Approximate values from a learned model for possibly hypothetical materials (not simulated directly).

ML-r2SCAN+U run on triclinic chromium manganese molybdenum oxide CrMnMoO7(010) surface in P-1 finished: ionization potential (IP) = 7.38 eV
ML-r2SCAN with hybrid band edges run on amorphous Hf0.7Be0.3O1.7 on GaN (remark: a learned potential made the glass; this method failed a lab check) finished: conduction band discontinuity (Hf0.7Be0.3O1.7 relative to GaN) = 2.06 eV
ML-r2SCAN+U run on triclinic bismuth tungsten oxide Bi17W3O34(011) surface in P1 finished: ionization potential (IP) = 4.22 eV
ML-r2SCAN+rVV10 with HSE06 band edges run on film of Tl(0001) on LaScO3(100) (orthorhombic perovskite type) finished: n-type Schottky barrier = 2.28 eV
ML-r2SCAN meta-GGA run on rhombohedral Sr-Pd-Zn-Ga compound Sr4PdZnGa2 in R-3m finished: plasma frequency = 3.48 eV
ML-r2SCAN+rVV10 run on Pca21 ZrO2(100) on I-42m Cu2HgSiTe4(001) (remark: this method failed a lab check) finished: interfacial work of separation = 0.51 J m⁻²
ML-r2SCAN meta-GGA run on tetragonal lanthanum tin silicide La2SnSi2(100) surface in P4/mbm finished: surface energy σ = 0.79 J m⁻²
ML-HSE06 hybrid DFT run on monoclinic rubidium lithium molybdenum oxide RbLiMoO4 in Cc, fluorine at the oxygen position (F_O) (remark: further charges may be stable) finished: (0/1−) acceptor level above the valence band = 5.55 eV